C11H14CuZnF4 [Cc]; ML-r2SCAN+rVV10; hole mass: 15.1 m_e
Nb2SiO7 [P-1]; ML-r2SCAN+rVV10; hole mass: 4.6 m_e
Li7GaCr6O14 [P-1]; ML-r2SCAN+U; hole mass: 10.6 m_e
Sn3PoS8 [Pmmn]; ML-r2SCAN+rVV10; hole mass: 1.14 m_e
Ba4TaVFeCoO12 [Fm-3m]; ML-r2SCAN+U; hole mass: 2.01 m_e
KAg2AsSe3Te [Cm]; ML-r2SCAN+rVV10; hole mass: 0.46 m_e
monoammine yttrium borohydride (Y(NH3)(BH4)3) [Cmc21]; ML-r2SCAN+rVV10; hole mass: 1.93 m_e
Nd2Mn2SnGeSe6 [Cmcm]; ML-r2SCAN meta-GGA; hole mass: 0.72 m_e
CsNa2BS3 [C2]; ML-r2SCAN meta-GGA; hole mass: 2.95 m_e
PrIn2Cl5 [Pnma]; ML-r2SCAN+rVV10; hole mass: 1.35 m_e
C14H15ClN2 [P21]; ML-r2SCAN+rVV10; hole mass: 8.3 m_e
La3Al5SnO14 [P4/mmm]; ML-r2SCAN meta-GGA; hole mass: 2.20 m_e
Cu4CdFeGe2S8 [Amm2]; ML-r2SCAN meta-GGA; hole mass: 1.84 m_e
Na2CaPuS4 [P2/m]; ML-r2SCAN+rVV10; hole mass: 1.77 m_e
Ba7I2F12 [P-3m1]; ML-r2SCAN meta-GGA; hole mass: 2.85 m_e
Ag2O(SeO4) [Pnnm]; ML-r2SCAN meta-GGA; hole mass: 2.00 m_e
Tl3GdI6 [C2]; ML-r2SCAN+rVV10; hole mass: 0.93 m_e
La3YTi2O10 [Pm]; ML-r2SCAN meta-GGA; hole mass: 3.05 m_e
cesium telluride (Cs2Te) [Pnma]; ML-r2SCAN+rVV10; hole mass: 2.02 m_e
MnInAlS4 [Imma]; ML-r2SCAN meta-GGA; hole mass: 0.91 m_e
BeCdSn2P4 [I-4]; ML-r2SCAN meta-GGA; hole mass: 0.41 m_e
LiBe4V3N8 [P-4]; ML-HSE06 with spin-orbit coupling where it matters, averaged at 300 K, over all directions; mean hole mass in HSE06: 1.31 mₑ
MgGa4O7 [C2/c]; ML-r2SCAN meta-GGA; hole mass: 3.08 m_e
Ra2MgUO6 [P21/m]; ML-r2SCAN meta-GGA; hole mass: 2.93 m_e
BaLaAuSe2S [Cmcm]; ML-r2SCAN+rVV10; hole mass: 0.84 m_e
CaW2O7 [P21]; ML-r2SCAN+U; hole mass: 8.0 m_e
Tl2YPuTe4 [P2/m]; ML-r2SCAN+rVV10; hole mass: 0.45 m_e
C14H18Cl4GeN2 [C2/m]; ML-r2SCAN+rVV10; hole mass: 6.4 m_e
Ca6LaMg3AlP8 [P-3m1]; ML-r2SCAN meta-GGA; hole mass: 0.74 m_e
Co5InO4(GaO3)2 [Pmc21]; ML-r2SCAN+U; hole mass: 5.5 m_e
Ba2SrO4 [Pnma]; ML-r2SCAN+U; hole mass: 3.6 m_e
TiSbP2O6F5 [C2/m]; ML-r2SCAN+rVV10; hole mass: 2.40 m_e